Estimates, from a fitted model

ML-estimated isotropic shear modulus [GPa]
MnSi2: 120
CrCoFe: 80
Cr1.83Ge0.192Ti0.768V0.21 (#227): 90
AlSiMo: 120
Gd2SiPd2: 33
NaCdAuF6: 18
Li4.9296Al0.8Mo0.88Co1.3904: 19
CuEuPtO3: 42
HoTl5Co2N12O24: 14
Co2As0.9Si0.1: 56
Ti0.64W0.36C: 220
Ba2LaGaI5: 11
Ge2B2O: 68
Ba2Fe3Zr3HO13: 58
Mg0.8Cd1.2Si0.79Ge0.2Sb0.01: 38
AgAs15 (P-1): 21
CaY2O4: 68
FeAl3: 77
Na3SrAgSb2: 18
LaMn: 18
Dy2Co2Ge: 45
ScAs2Te2: 23
Ba3P4S0.1O12.9: 27
Zr2Co0.5Fe0.5: 28
Hf0.98N0.02C0.967: 200
Cl2Gd5Mg7: 24
Mg3Si3Rh2O12: 80
NbN2: 200
Fe0.3V1.7O3: 72
DyO2: 74
MnSn2O4: 31
Sr2YCu3O7: 67